Machine-learning estimates, not calculations

## hexagonal Ta₄AlC₃(0001)/tetragonal LaSF(001) junction
ML-r2SCAN+rVV10 results
remark: this method failed a lab check: work of separation
ideal work of separation (W_sep): 2 J/m^2

## hexagonal Ru₇B₃(0001)/hexagonal MoTe₂(0001) junction
ML-r2SCAN+rVV10 results
remark: this method failed a lab check: work of separation
ideal work of separation (W_sep): 1.7 J/m^2

## cubic CoSi₂(111)/hexagonal ZnO(0001)A junction
ML-r2SCAN+rVV10 results
remark: this method failed a lab check: work of separation
ideal work of separation (W_sep): 2.4 J/m^2

## tetragonal MnGa(001)/cubic Co₂MnAl(100) junction
ML-r2SCAN+rVV10 results
ideal work of separation (W_sep): 4.9 J/m^2

## R-3c RhF3(01-12) on C2/c Nb2O5(100)
ML-r2SCAN+rVV10 results
ideal work of separation (W_sep): 1.4 J/m^2

## F-43m TiNiSn(100) on Ima2 Sr2In2O5(100)
ML-r2SCAN+rVV10 results
ideal work of separation (W_sep): 3.7 J/m^2

## hexagonal La(0001)/cubic Ag(111) junction
ML-r2SCAN+rVV10 results
ideal work of separation (W_sep): 2.1 J/m^2

## hexagonal TlInS₂(10-12)/cubic AlP(110) junction
ML-r2SCAN+rVV10 results
ideal work of separation (W_sep): 1 J/m^2

## MgF₂(110) covered by TiAl(101)
ML-r2SCAN+rVV10 results
remark: this method failed a lab check: a work of adhesion's change between two substrates
separation work: 0.7 J/m^2

## cubic Cu₃TaTe₄(110)/trigonal Ge₃N₄(10-10) junction
ML-r2SCAN+rVV10 results
ideal work of separation (W_sep): 1.3 J/m^2

## I4/mcm CuAl2(110) on Pa-3 PdAs2(111)
ML-r2SCAN+rVV10 results
ideal work of separation (W_sep): 2.5 J/m^2

## orthorhombic YSi(001)/cubic Pd(100) junction
ML-r2SCAN+rVV10 results
ideal work of separation (W_sep): 3.9 J/m^2